Properties predicted by machine learning for known or invented materials (not simulated directly).

crystal & space group & case & functional & κ-weighted median phonon relaxation time [ps] \\
\hline
Ca2Ge3O8 & C2/m, #12 & at a temperature of 300 K & ML-r²SCAN & 10.1 \\